ML estimates for real and hypothetical materials (not simulated directly)

compound, theory, energy per unit area to separate the interface into unrelaxed slabs [J m⁻²]
single-layer ZrNCl/1T-TaS2, ML-r2SCAN+rVV10, 0.24
single-layer SnS/PdBi2, ML-r2SCAN+rVV10, 0.41
single-layer SnS/Sc(0001), ML-r2SCAN+rVV10, 4.67
monolayer GaS on AuIn2(111), ML-r2SCAN+rVV10, 0.28
single-layer GaSe/TiN(110), ML-r2SCAN+rVV10, 1.57
single-layer PdSe2/Mg(0001), ML-r2SCAN+rVV10, 3.45
single-layer ZrSe2/Cu(110), ML-r2SCAN+rVV10, 1.13
monolayer WSi2N4 on Pd(110), ML-r2SCAN+rVV10, 0.77
monolayer α-In2Se3 (octahedral In down) on IrO2(110), ML-r2SCAN+rVV10, 0.96
single-layer phosphorene/As(0001), ML-r2SCAN+rVV10, 0.31
monolayer SnSe2 on Td-MoTe2, ML-r2SCAN+rVV10, 0.26
single-layer α-In2Se3 (tetrahedral In down)/NiTe2, ML-r2SCAN+rVV10, 0.27
single-layer GeS/Re(0001), ML-r2SCAN+rVV10, 2.74
single-layer Bi2Te3/Ag(111), ML-r2SCAN+rVV10, 0.80
single-layer WSi2N4/Cu(111), ML-r2SCAN+rVV10, 0.45
single-layer WSSe (Se side down)/Au(111), ML-r2SCAN+rVV10, 0.60
single-layer PbI2/graphite, ML-r2SCAN+rVV10, 0.21
monolayer BiOBr on Ta(110), ML-r2SCAN+rVV10, 0.65
monolayer ZrSe2 on Cu3Au(111), ML-r2SCAN+rVV10, 0.89
single-layer PbI2/Fe(110), ML-r2SCAN+rVV10, 1.32
monolayer WSi2N4 on Ta(111), ML-r2SCAN+rVV10, 0.53
monolayer PdS2 on AuIn2(111), ML-r2SCAN+rVV10, 0.52
monolayer GaSe on W(110), ML-r2SCAN+rVV10, 1.78
single-layer WSi2N4/Ni(111), ML-r2SCAN+rVV10, 0.51
single-layer WSSe (S side down)/Td-WTe2, ML-r2SCAN+rVV10, 0.26
single-layer SnO/MoSi2(110), ML-r2SCAN+rVV10, 1.30
single-layer PbI2/Re(10-10), ML-r2SCAN+rVV10, 0.66
single-layer α-In2Se3 (octahedral In down)/W(110), ML-r2SCAN+rVV10, 5.17
single-layer HfSe2/Bi(01-12), ML-r2SCAN+rVV10, 0.34
single-layer MoSi2N4/Re(0001), ML-r2SCAN+rVV10, 0.48
single-layer BiOCl/Ru(11-20), ML-r2SCAN+rVV10, 0.87
single-layer ZrS3/Sb(01-12), ML-r2SCAN+rVV10, 0.34